Machine-learning estimates, not calculations

Crystal	Functional	Remark	Work of separation W_sep [J m-2]
interface between magnesium(0001) and niobium disilicide (0001) (C40 structure)	surrogate r2SCAN+rVV10	this method has passed no lab check, and failed one on pairs that react	2.07
interface between tin(100) and hafnium monosilicide (111) (FeB structure)	surrogate r2SCAN+rVV10	this method has passed no lab check, and failed one on pairs that react	1.62
tetragonal Sr4P2O(001)/half-Heusler yttrium platinum antimonide (100)	surrogate r2SCAN+rVV10	-	1.41
Fm-3m PrH2(111) on I4/mcm Ta2Si(112)	surrogate r2SCAN+rVV10	-	2.36
L12 CuAu3(111)/orthorhombic Ge2ON2(110)	surrogate r2SCAN+rVV10	this method failed a lab check: work of separation	1.64
cubic lutetium monosulfide (100)/hexagonal titanium monoselenide (10-10)	surrogate r2SCAN+rVV10	-	0.81
hexagonal titanium(0001)/cubic cesium bromide (100)	surrogate r2SCAN+rVV10	this method failed a lab check: work of separation	0.73
body-centered tetragonal indium(101)/hexagonal nickel nitride (11-21)	surrogate r2SCAN+rVV10	-	2.64
cubic iridium(110)/fluorite calcium fluoride (110)	surrogate r2SCAN+rVV10	this method failed a lab check: work of separation	1.17
Pm-3m HfRu(100) on P4/nmm PrOI(001)	surrogate r2SCAN+rVV10	this method failed a lab check: work of separation	0.68
hexagonal gallium(II) sulfide (0001)/rhombohedral thallium antimony telluride (11-20)	surrogate r2SCAN+rVV10	-	0.24
interface between gallium(010) and titanium disilicide (001) (C49 structure)	surrogate r2SCAN+rVV10	this method has passed no lab check, and failed one on pairs that react	1.93
P4/mmm FePd(001) on Pnnm CrB4(101)	surrogate r2SCAN+rVV10	-	4.53
I4/mcm Fe2B(101) on R-3m Bi2Se3(0001)	surrogate r2SCAN+rVV10	this method failed a lab check: work of separation	1.15
Fm-3m InTe(110) on I-42d AgInSe2(101)	surrogate r2SCAN+rVV10	this method failed a lab check: work of separation	0.5
Fm-3m Pb(110) on Ia-3 In2O3(110)	surrogate r2SCAN+rVV10	this method failed a lab check: work of separation	1.27
P63/mmc Na3Sb(0001) on C2/c ZnSiO3(100)	surrogate r2SCAN+rVV10	-	1.69
Fm-3m Al(111) on Fm-3m HfB12(100)	surrogate r2SCAN+rVV10	-	2.69
Cmcm ZrSi(010) on P42/nmc HgI2(001)	surrogate r2SCAN+rVV10	this method failed a lab check: work of separation	0.48
1T-PdTe2(0001)/hexagonal ScAl3C3(0001)	surrogate r2SCAN+rVV10	this method failed a lab check: work of separation	1.38
Pm-3n Mo3Ge(100) on P213 PtAl(111)	surrogate r2SCAN+rVV10	-	4.04
orthorhombic platinum silicide (101)/bcc niobium(100)	surrogate r2SCAN+rVV10	-	4.03
tetragonal hafnium oxide (101)/hexagonal lithium phosphide (0001)	surrogate r2SCAN+rVV10	-	0.86
R-3m LiPb(11-20) on P42/mnm IrO2(100)	surrogate r2SCAN+rVV10	-	2.56